Q: What does ML-HSE06 + SOC give for GaSb/MgS1−xSex (x = 0.6875) (substrate: GaSb(001)) (remark: this method failed a lab check)?
A: The VBM of the first layer relative to the second layer is 2.34 eV.

Task: estimate the ML-HSE06 + SOC result for AlxGa1−xN (x = 0.875)/InxAl1−xN (x = 0.25) (substrate: GaN(0001)) (remark: this method failed a lab check).
Answer: VBM of the first layer relative to the second layer -0.32 eV

Q: What does ML-HSE06 + SOC give for Al0.3125Ga0.6875As0.9375Sb0.0625/In0.1875Al0.8125As0.6875Sb0.3125 on In0.482Al0.518As(001) (remark: this method failed a lab check)?
A: The VBM of the first layer relative to the second layer is 0.10 eV.

Task: estimate the ML-HSE06 + SOC result for ZnTe/Hg0.25Zn0.75Se0.1875Te0.8125 (substrate: ZnTe(001)) (remark: this method failed a lab check).
Answer: VBM of the first layer relative to the second layer -0.06 eV

Task: estimate the ML-HSE06 + SOC result for InP1−xSbx (x = 0.0625)/AlSb (substrate: GaSb(001)) (remark: this method failed a lab check).
Answer: VBM of the first layer relative to the second layer -0.33 eV

Q: What does ML-HSE06 + SOC give for Si0.875Ge0.125/Si0.15625Ir0.84375 on Si0.25Ge0.75(110) (remark: this method failed a lab check)?
A: The VBM of the first layer relative to the second layer is 0.11 eV.

Task: estimate the ML-HSE06 + SOC result for In0.1875Ga0.8125As0.3125Sb0.6875/AlxGa1−xSb (x = 0.375) (substrate: GaSb(001)) (remark: this method failed a lab check).
Answer: VBM of the first layer relative to the second layer 0.08 eV

Task: estimate the ML-HSE06 + SOC result for Al0.625Ga0.375N/In0.125Al0.375Ga0.5N on GaN(0001) (remark: this method failed a lab check).
Answer: VBM of the first layer relative to the second layer -0.27 eV